Surrogate-model predictions

MgO, lanthanum substituting for magnesium complexed with niobium substituting for magnesium (LaMg–NbMg) / ML-predicted HSE / binding energy (isolated defects minus complex) for Fermi level at the conduction band minimum: 0.69 eV
h-BN (P63/mmc), P on B's site next to interstitial Na / surrogate HSE (remark: shallow levels aren't counted) / E(0/-1) - E_VBM: 3.83 eV
zinc-blende GaAs (F-43m), Cu on Ga's site next to interstitial F / ML-estimated HSE / binding energy (isolated defects minus complex) for Cu_Ga′ + F_i^{•} → (Cu_Ga-F_i)^{×}: 0.58 eV
monoclinic ZrO2 (P2_1/c), lithium substituting for zirconium complexed with a native zirconium interstitial (Li_Zr–Zr_i) / ML-HSE / binding energy (isolated defects minus complex) for Li_Zr′′′ + Zr_i^{••} → (Li_Zr-Zr_i)′: 2.6 eV
ZnO, vacancy on the oxygen sublattice complexed with nitrogen in an interstitial position (V_O–N_i) / estimated HSE / binding energy (isolated defects minus complex) for Fermi level at the valence band maximum: -0.47 eV
β-Si3N4 (P63/m), P on Si's site next to interstitial Na / ML-HSE / binding energy (isolated defects minus complex) for P_Si′ + Na_i^{•} → (P_Si-Na_i)^{×}: 1.56 eV
4H-SiC, vacancy-assisted diffusion of substitutional zinc on carbon sites, +2 charge state / estimated HSE / migration barrier: 4.24 eV
CdTe, magnesium substituting for cadmium complexed with a vacancy on the tellurium sublattice (MgCd–VTe) / ML-estimated HSE (remark: shallow levels aren't counted) / E(+2/0) - E_VBM: 1.09 eV
α-SnO (P4/nmm), P on O's site next to interstitial F / ML-estimated HSE / binding energy (isolated defects minus complex) for neutral defects: 1.05 eV
monoclinic HfO2 (P21/c), Lu on Hf's site next to Te on O's site / ML-HSE / binding energy (isolated defects minus complex) for Lu_Hf′ + Te_O^{••••} → (Lu_Hf-Te_O)^{•••}: 1.41 eV
2H-WSe2 (P6_3/mmc), oxygen substituting for selenium complexed with strontium substituting for tungsten (OSe–SrW) / ML-HSE (remark: shallow levels aren't counted) / E_CBM - E(0/-1): 0.92 eV
antiferrodistortive SrTiO3, carbon substituting for strontium complexed with iron in an interstitial position (C_Sr–Fe_i) / ML-estimated HSE / binding energy (isolated defects minus complex) for C_Sr^{×} + Fe_i^{•} → (C_Sr-Fe_i)^{•}: 1.15 eV
tetragonal HfSiO4 (I4_1/amd), aluminum substituting for hafnium complexed with tantalum substituting for silicon (AlHf–TaSi) / ML-predicted HSE / binding energy (isolated defects minus complex) for Fermi level at the valence band maximum: 0.13 eV
sinoite (Si2N2O), strontium substituting for silicon complexed with strontium substituting for silicon (SrSi–SrSi) / ML-predicted HSE (remark: shallow levels aren't counted) / E(0/-1) - E_VBM: 2.4 eV
alpha-quartz SiO2, magnesium substituting for silicon complexed with copper in an interstitial position (Mg_Si–Cu_i) / estimated HSE / binding energy (isolated defects minus complex) for Fermi level in the middle of the gap: 2.9 eV
alpha-quartz GeO2 (P3121), C on Ge's site next to a vacancy of O / ML-HSE (remark: shallow levels aren't counted) / E_CBM - E(+2/0): 2.07 eV
AlN, calcium substituting for aluminum complexed with rhenium substituting for aluminum (CaAl–ReAl) / surrogate HSE / binding energy (isolated defects minus complex) for Ca_Al′ + Re_Al^{•} → (Ca_Al-Re_Al)^{×}: 0.73 eV
Ge, Sb_i diffusion, neutral / ML-estimated r²SCAN / migration barrier: 0.65 eV
alpha-Al2O3, carbon substituting for aluminum complexed with nickel in an interstitial position (C_Al–Ni_i) / ML-estimated HSE / binding energy (isolated defects minus complex) for Fermi level in the middle of the gap: 2.24 eV
rhombohedral YOF, C_i diffusion, neutral / surrogate HSE / migration barrier: 1.6 eV
Y2O3 (Ia-3), S migration by the vacancy mechanism, bixbyite, on O's site, paired with a vacancy of O, charge +2 / ML-r²SCAN / migration barrier: 1.92 eV
rutile SnO2 (P4_2/mnm), indium substituting for tin complexed with silicon substituting for oxygen (InSn–SiO) / ML-estimated HSE / binding energy (isolated defects minus complex) for In_Sn′ + Si_O^{••••} → (In_Sn-Si_O)^{•••}: 2.55 eV
zinc-blende Si0.5Ge0.5 (F-43m), oxygen substituting for germanium complexed with hydrogen in an interstitial position (O_Ge–H_i), alloy in an ordered configuration / ML-estimated HSE / binding energy (isolated defects minus complex) for O_Ge^{•} + H_i′ → (O_Ge-H_i)^{×}: 1.81 eV
bixbyite In2O3, lithium substituting for indium complexed with titanium substituting for indium (LiIn–TiIn) / estimated HSE / binding energy (isolated defects minus complex) for Fermi level at the host's own trapped hole's level: 0.04 eV
cubic Sc2O3 (Ia-3), tellurium substituting for oxygen complexed with zirconium substituting for scandium (TeO–ZrSc) / surrogate HSE / binding energy (isolated defects minus complex) for neutral defects: 0.54 eV
beta-Ga2O3 (C2/m), Li on Ga's site next to Mo on Ga's site / ML-HSE (remark: shallow levels aren't counted) / E(+1/0) - E_VBM: 1.95 eV
rutile (TiO2), iron substituting for titanium complexed with manganese in an interstitial position (Fe_Ti–Mn_i) / surrogate HSE (remark: shallow levels aren't counted) / E(+2/+1) - E_VBM: 1.52 eV
orthorhombic YF3, Ta_i diffusion, +2 charge state / estimated r²SCAN / migration barrier: 1.74 eV
zircon-type ZrSiO4, vacancy-assisted diffusion of substitutional carbon on oxygen sites, +2 charge state / ML-estimated HSE / migration barrier: 2.28 eV
rhombohedral LiTaO3, S_i diffusion, -2 charge state / surrogate r²SCAN / migration barrier: 1.25 eV
fluorite CeO2, fluorine substituting for oxygen complexed with carbon in an interstitial position (F_O–C_i) / ML-HSE (remark: shallow levels aren't counted) / E(+1/-1) - E_VBM: 2.83 eV
diamond cubic Si (Fd-3m), Pd on Si's site next to Se on Si's site / ML-estimated HSE / binding energy (isolated defects minus complex) for neutral defects: 1.53 eV